Estimates, from a fitted model

Columns: ML-estimated polycrystalline bulk modulus [GPa]; ML-estimated heat conductivity [W/(cm K)]; ML-estimated heat of formation [eV/atom]
Lu1.9Gd0.1Mo2O7: 170 0.032 -2.9
Mn2PbO4: 100 0.019 -1.8
Sr3Li6La4Be5O17: 110 0.026 -3.1
Ir4Ni5: 270 0.47 0.00
Ca2O4Ti: 140 0.033 -3.4
LaAsSe4: 37 0.011 -1.0
Yb2Te3: 48 0.012 -1.5
Ga5Ag2Bi3O13: 100 0.016 -1.6